Rough figures, taken from calculations and perturbed at random

approximate DFT-HSE06 gives substitutional C on the Al site next to substitutional Ga on the Al site (C(Al)–Ga(Al)) in corundum (Al2O3) a pair binding energy (positive means attraction) for EF at the VBM of 0.09 eV.
approximate DFT-HSE06 predicts that substitutional Mg on the Hf site next to substitutional Sr on the Hf site (Mg(Hf)–Sr(Hf)) in baddeleyite-type HfO2 (remark: the host may rearrange around Mg_Hf–Sr_Hf(0); the host may rearrange around Sr_Hf(0)) has a pair binding energy (positive means attraction) for neutral pair from neutral constituents of 1.23 eV.
approximate DFT-HSE06 gives substitutional B on the C site next to substitutional B on the C site (B(C)–B(C)) in 4H-SiC (space group P63mc) a double acceptor level (-1/-2) above Ev of 1.97 eV.
approximate DFT-HSE06 gives S on O's site next to interstitial O in α-quartz SiO2 (space group P3221) a transition level (0/-2) above Ev of 5.06 eV.